P-3m1 SnS2(0001) on Ama2 Sr2GeSe4(010), fit 2; ML-r²SCAN+rVV10; interface dipole 0.71 eV
BaS3(001) [P-421m] covered by ZnTe(100) [F-43m]; ML-r²SCAN+rVV10; interface dipole 0.54 eV
I4/mcm Ba3SiO5(112) on Pnma Sr3SiO(010); ML-r²SCAN+rVV10; interface dipole -1.99 eV
Ba2NF(10-14) [R-3m] covered by Ba2SnO4(001) [I4/mmm]; ML-r²SCAN+rVV10; interface dipole -0.21 eV